Values estimated by a neural network (not first-principles results).

Calculations on a (011) slab of triclinic ScFe3O6 (P-1) with ML-RPBE yield a ΔE_CH3* (RPBE) of 0.8 eV.
With ML-DFT-r2SCAN, we obtain for rhombohedral ZnAl3TiN5 (R3m) a high-frequency dielectric constant ε_∞ (r2SCAN) of 6.4.
Calculations on Ra migration by the interstitial mechanism in RaZrWO6 (P-31c) (charge: 2, path: the easiest) with ML-r²SCAN on a learned potential's paths yield a migration energy ΔE_m of 0.8 eV.
Calculations on monoclinic CuZr2O5 (P21) with ML-DFT-HSE06 yield a predicted E_gap of 3.3 eV.
With ML-DFT-r2SCAN, we obtain for orthorhombic NaSrMg2F7 (Imma) an effective mass of holes of 9 m_0.
Calculations on a (0001) slab of trigonal AgScZrHfTe6 (P312) with an ML model of the study of adsorption in HSE06 (starting from r²SCAN's structures) yield a H adsorption energy (HSE06) of 1.2 eV.
With ML-BEEF-vdW, on RPBE's structures, we obtain for a (100) slab of tetragonal Ba2CoCuN (P4/mmm) a BEEF-vdW-computed energy of adsorption for CH3 of 0.5 eV.
With ML-DFT-HSE06, we obtain for the (10-10) surface of CPN3 (P63/mmc) (from the bulk band edges) a VBM depth below vacuum of 6.6 eV.
With ML-DFT-r2SCAN, we obtain for a (100) slab of orthorhombic RbAgTa2Te2O12 (C2221) a VBM depth below vacuum of 6.2 eV.
Calculations on the In(101)–single-layer TiS3 interface with ML-r²SCAN+rVV10 with HSE06 band edges (remark: this method failed a lab check) yield an E_c − E_F at the interface of 0.2 eV.
With ML-DFT-r2SCAN, we obtain for a dilute La impurity in W a solution energy referenced to the solute's elemental chemical potential of 4.8 eV.
With ML-DFT-r2SCAN, we obtain for orthorhombic Sc7O2N5 (Cmmm) a plasma frequency of 4.6 eV.
Calculations on orthorhombic MgZrO3 (Pnma) with ML-DFT-r2SCAN yield an effective mass of holes of 1.9 m_0.
Calculations on Al with As in solid solution (750 K) with ML-DFT-r2SCAN yield a grain-boundary segregation free energy ΔG_seg of -0.5 eV.
Calculations on monoclinic N4GeO8 (C2/m) with ML-DFT-r2SCAN yield an average linear thermal expansivity at T = 300 K of 25 ppm/K.
With ML-r²SCAN+rVV10, we obtain for the Cu(100)–single-layer SnSe interface an ideal work of separation (unrelaxed) of 1.2 J/m².
Calculations on orthorhombic Y3O2F5 (Pnma) with ML-DFT-r2SCAN yield an effective mass of holes of 2.8 m_0.
Calculations on amorphous Si53Ti40Ta7 oxide with an ML model of a learned potential yield a mass density ρ_m of 3.1 g cm⁻³.
With ML-r²SCAN with HSE06 band edges, we obtain for LaGe on an InGaP2(001) substrate (remark: this method failed a lab check) an E_c − E_F at the interface of 0.5 eV.
Calculations on amorphous Si12Sb9S79 with ML-DFT-HSE06 (remark: a learned potential made the glass) yield a predicted E_g excluding tail states of 2.8 eV.
With ML-r²SCAN+rVV10, we obtain for monoclinic Sb2Te5As3S15 (P21/m) a G of 11 GPa.
With ML-DFT-r2SCAN, we obtain for a neutral vacant oxygen site (Va_O) in trigonal Si5O(SbO4)6 (P-31c) (O-rich) a formation energy E_f of 2.8 eV.
With ML-DFT-r2SCAN, we obtain for a-(Al2O3)0.513(Ta2O5)0.197(SrO)0.291 (remark: a learned potential made the glass) a formation energy per atom (ΔE_f) of -3.1 eV atom⁻¹.
With ML-r²SCAN+rVV10, we obtain for a (021) slab of orthorhombic CaCuAl4 (Cmcm) a surface energy γ of 1.3 J/m².